Rough figures, taken from calculations and perturbed at random.

Our approximate r2SCAN+rVV10 with HSE06 band edges estimate of the electron barrier from the lower sheet into the upper for HfSeS/PdS2 bilayer is about -0.46 eV.
For the lanthanum-fluorine pair (La_{Hf}–F_{O}) in zircon-type hafnium orthosilicate (remark: the host may rearrange around F_O–La_Hf(-2)), the metastable transition level below conduction band (-1/-2) expected from approximate HSE06 is about 2.37 eV.
The approximate HSE06 segregation energy (from the interior of GaAs) for Sn in place of Ga or In at the interface of In0.25Ga0.75As on GaAs(001) (1.56×10¹⁴ per cm²) is 0.0 eV.
In approximate HSE06, the top of the highest hop in which the guest moves associated with Zn migration by the vacancy mechanism in BeO (P63mc, wurtzite, on Be's site, paired with a vacancy of Be, charge -2) is 0.96 eV.
Note on ZrNBr/phosphorene bilayer: electron barrier from the lower sheet into the upper with approximate r2SCAN+rVV10 with HSE06 band edges is about -1.10 eV.
Within approximate HSE06, the binding energy (positive if they attract) (Fermi level at mid-gap) for the phosphorus-carbon pair (P_{In}–C_{P}) in zinc-blende indium(III) phosphide (F-43m, #216) comes to 0.95 eV.
When the fluorine-carbon pair (F_{O}–C_{O}) in c-indium(III) oxide (remark: the host may rearrange around C_O–F_O(+5); C_O–F_O(+5) may not be converged) is treated with approximate r2SCAN, the transition level above valence band (+5/+3) is 1.12 eV.
Result for the Ge/Si(110) heterojunction with S on an interfacial Ge or Si site (1.59×10¹⁴ per cm²), approximate HSE06 level, energy relative to the main interface site (in place of Ge, in the interior of Ge): about 0.04 eV.
Note on Sb dissolved in Co at 650 K: segregation energy at the deepest site with approximate r2SCAN is about -1.14 eV.
Note that the approximate r2SCAN activation energy of diffusion for Nb migration by the vacancy mechanism in Au (Fm-3m, fcc, on Au's site, paired with a vacancy of Au) is about 2.0 eV.
For the niobium-chlorine pair (Nb_{Zr}–Cl_{O}) in monoclinic zirconium dioxide, we find the approximate HSE06 metastable transition level below conduction band (+3/+2) to be 4.97 eV.
If you need the binding energy (positive if they attract) (between neutral defects) for the platinum-nitrogen pair (Pt_{Si}–N_{Si}) in diamond cubic silicon, approximate HSE06 gives about 1.41 eV.
Property: migration barrier (in all three dimensions); system: In migration by the vacancy mechanism in ZnTe (F-43m, zinc-blende, on Zn's site, paired with a vacancy of Zn, charge -1); approximate r2SCAN value: 1.61 eV.
